1. CaHg(CO<sub>3</sub>)<sub>2</sub> [R-3]: ML-r²SCAN vibrational zero-point energy 97 meV per atom
2. β-hafnium nitride iodide: ML-r²SCAN+rVV10 vibrational zero-point energy 48 meV per atom
3. Y<sub>4</sub>Cd<sub>5</sub>Bi<sub>6</sub>C<sub>24</sub>F<sub>36</sub> [P2<sub>1</sub>/c]: ML-r²SCAN+rVV10 vibrational zero-point energy 79 meV per atom
4. SnSiO<sub>3</sub> [P2<sub>1</sub>/c]: ML-r²SCAN+U vibrational zero-point energy 81 meV per atom
5. CsKPtH<sub>2</sub> [R3m]: ML-r²SCAN+rVV10 vibrational zero-point energy 77 meV per atom
6. YbVO4 [P2/c]: ML-r²SCAN vibrational zero-point energy 71 meV per atom
7. SrLiTi<sub>3</sub>Tl<sub>3</sub>O<sub>13</sub> [P1]: ML-r²SCAN vibrational zero-point energy 61 meV per atom
8. monoclinic Ba2Li3Se6U [C2/m]: ML-r²SCAN vibrational zero-point energy 26 meV per atom
9. AuGe [P2<sub>1</sub>3]: ML-r²SCAN vibrational zero-point energy 19 meV per atom
10. Sc<sub>3</sub>SiIr<sub>12</sub> [P4/mmm]: ML-r²SCAN vibrational zero-point energy 29 meV per atom
11. MnCo<sub>2</sub>Rh<sub>3</sub> [P4/mmm]: ML-r²SCAN vibrational zero-point energy 33 meV per atom
12. Sc<sub>3</sub>CuSiS<sub>7</sub> [P6<sub>3</sub>]: ML-r²SCAN vibrational zero-point energy 46 meV per atom
13. Ba<sub>2</sub>Ca<sub>2</sub>P<sub>2</sub>O [I4/mmm]: ML-r²SCAN+rVV10 vibrational zero-point energy 34 meV per atom
14. K7B [Fmmm]: ML-r²SCAN vibrational zero-point energy 21 meV per atom
15. Mg<sub>2</sub>Cd<sub>2</sub>HgTe<sub>5</sub> [Cm]: ML-r²SCAN+rVV10 vibrational zero-point energy 22 meV per atom
16. KNaPu<sub>2</sub>Br<sub>8</sub> [Pm-3]: ML-r²SCAN+rVV10 vibrational zero-point energy 18 meV per atom